Machine-learning estimates, not calculations

Q: What does ML-predicted HSE06 give for a complex of a nickel atom occupying a magnesium lattice site and a nitrogen atom occupying an oxygen lattice site in magnesium oxide (remark: shallow levels aren't counted)?
A: The (+/0) charge transition level below the CBM is 4.95 eV.

Q: What does ML-HSE06 give for a complex of a magnesium atom occupying a lanthanum lattice site and a beryllium atom occupying a lanthanum lattice site in hexagonal lanthanum oxide (remark: shallow levels aren't counted)?
A: The (+/0) charge transition level below the CBM is 4.38 eV.